Formula	Space group	Method	Result
PaGeO4F	P3	ML-r2SCAN	valence-band hole effective mass 2.60 m₀
Na14Y7Cr9S31	Amm2	ML-r2SCAN	valence-band hole effective mass 5.0 m₀
Tl2SeS3	P21/c	ML-r2SCAN	valence-band hole effective mass 1.00 m₀
La3YO6	R-3	ML-r2SCAN	valence-band hole effective mass 5.1 m₀
La5Y5Ag2Te16	I-4	ML-r²SCAN+rVV10	valence-band hole effective mass 0.57 m₀
TiTeSe4	Imma	ML-r²SCAN+rVV10	valence-band hole effective mass 0.213 m₀
C16H14Cl2Zn2N2O2	P21/c	ML-r²SCAN+rVV10	valence-band hole effective mass 6.5 m₀
Ba4Mg3IrO10	Fmm2	ML-r2SCAN	valence-band hole effective mass 4.9 m₀
Na12V4Ga3I2Cl24	Pmn21	ML-r²SCAN+U	valence-band hole effective mass 9.7 m₀
Mg4ZnTe5	R3m	ML-r²SCAN+rVV10	valence-band hole effective mass 0.98 m₀
CsAgWS4	P21/m	ML-r²SCAN+rVV10	valence-band hole effective mass 1.56 m₀
AlPSe4	P-4m2	ML-r²SCAN+rVV10	valence-band hole effective mass 1.11 m₀
Sr2Mn(OH)6	P21/c	ML-r²SCAN+U	valence-band hole effective mass 18.8 m₀
Ti6PRhO12	P-3m1	ML-r²SCAN+U	valence-band hole effective mass 5.7 m₀
LaAgSbF	P4/nmm	ML-r2SCAN	valence-band hole effective mass 0.317 m₀
Rb2BaThS4	P2/m	ML-r²SCAN+rVV10	valence-band hole effective mass 1.45 m₀
FrRh(SO4)2	P-1	ML-r2SCAN	valence-band hole effective mass 5.5 m₀
RbSbS3	Pbcm	ML-r²SCAN+rVV10	valence-band hole effective mass 1.50 m₀
Cu4CdZnP16	P-1	ML-r²SCAN+rVV10	valence-band hole effective mass 0.73 m₀
HfGe2O6	Pbcn	ML-r2SCAN	valence-band hole effective mass 3.6 m₀
gallium(III) sulfide	P61	ML-HSE06 with spin-orbit coupling where it matters, averaged at 300 K, over all directions	HSE06 mean hole effective mass m_h* 1.74 m₀
RbNa2PS4	P-421c	ML-r²SCAN+rVV10	valence-band hole effective mass 1.96 m₀
Al3YN4	Cm	ML-HSE06 with spin-orbit coupling where it matters, averaged at 300 K, over all directions	HSE06 mean hole effective mass m_h* 2.77 m₀
KGaOS	P21/c	ML-r²SCAN, averaged at 300 K, over all directions	avg. m_h* 3.8 m₀
Ag2CoFeO4	P21	ML-r²SCAN+U	valence-band hole effective mass 3.3 m₀
SrMg3I8	R-3m	ML-r²SCAN+rVV10	valence-band hole effective mass 1.31 m₀
La5YO6Te3	Imm2	ML-r²SCAN+rVV10	valence-band hole effective mass 0.69 m₀
Ac2GaAlO6	P3	ML-r2SCAN	valence-band hole effective mass 2.06 m₀
CH3KO4S	P2/c	ML-r²SCAN+rVV10	valence-band hole effective mass 15.4 m₀
monosodium phosphoramidate	R-3	ML-r²SCAN+rVV10	valence-band hole effective mass 17.1 m₀
PdO2	Pbca	ML-HSE06+SOC	valence-band hole effective mass 1.90 m₀
CaLa3Mn4O10	Pc	ML-r²SCAN+U	valence-band hole effective mass 1.48 m₀